A fitted model's guesses for possibly hypothetical materials (not calculations):

compound, symmetry, system, theory, remark, result
cubic Mg2Si, "Fm-3m, cubic", "Zn dopant on a Mg site (Zn_Mg), Δμ at the growth limit of lowest defect ΔH_f", ML-r²SCAN with HSE06 band edges, further charges may be stable, formation energy with Fermi level in mid gap 0.4 eV
orthorhombic Cu2HgSiSe2S2, "Fmm2, orthorhombic", "H in an interstitial position (H_i), Δμ at the growth limit of lowest defect ΔH_f", ML-r²SCAN with HSE06 band edges, further charges may be stable, formation energy with Fermi level in mid gap 1.4 eV
cubic Cu3TaS4, "P-43m, cubic", Pt dopant on a Cu site (Pt_Cu), "an ML model of the study of a defect (r²SCAN, against HSE06's band edges)", further charges may be stable, "defect's formation energy in mid-gap, under the growth that favours it 1.6 eV"
monoclinic Sr3AlN3, "P21/c, monoclinic", "Li dopant on a Sr site (Li_Sr), Δμ at the growth limit of lowest defect ΔH_f", ML-r²SCAN with HSE06 band edges, further charges may be stable, formation energy with Fermi level in mid gap 1.0 eV
triclinic KNa2P3O9, "P-1, triclinic", "F dopant on an O site (F_O), Δμ at the growth limit of lowest defect ΔH_f", ML-r²SCAN with HSE06 band edges, further charges may be stable, formation energy with Fermi level in mid gap 0.9 eV
monoclinic NaLiSnO3, "C2/m, monoclinic", "Si dopant on a Li site (Si_Li), Δμ at the growth limit of lowest defect ΔH_f", ML-r²SCAN with HSE06 band edges, further charges may be stable, formation energy with Fermi level in mid gap 1.2 eV
tetragonal Ag2BeGeS4, "I-4, tetragonal", "Se dopant on a S site (Se_S), Δμ at the growth limit of lowest defect ΔH_f", ML-r²SCAN with HSE06 band edges, further charges may be stable, formation energy with Fermi level in mid gap 0.2 eV
rhombohedral MgZrO3, "R3c, rhombohedral", Li in an interstitial position (Li_i), "an ML model of the study of a defect (r²SCAN, against HSE06's band edges)", further charges may be stable, "defect's formation energy in mid-gap, under the growth that favours it -0.6 eV"
triclinic BiSe3, "P-1, triclinic", "Ni dopant on a Se site (Ni_Se), Δμ at the growth limit of lowest defect ΔH_f", ML-r²SCAN+rVV10 with HSE06 band edges, further charges may be stable, formation energy with Fermi level in mid gap 1.4 eV
SmBO3, Pnma, "interstitial O, in the growth that favours it most", ML-r²SCAN with HSE06 band edges, further charges may be stable, formation energy with Fermi level in mid gap 1.4 eV
orthorhombic Ag2BeSiS4, "Pmn21, orthorhombic", H in an interstitial position (H_i), "an ML model of the study of a defect (r²SCAN, against HSE06's band edges)", further charges may be stable, "defect's formation energy in mid-gap, under the growth that favours it 1.9 eV"
chalcopyrite CdSiSb2, -, "Ca dopant on a Cd site (Ca_Cd), Δμ at the growth limit of lowest defect ΔH_f", ML-r²SCAN+rVV10 with HSE06 band edges, further charges may be stable, formation energy with Fermi level in mid gap 1.4 eV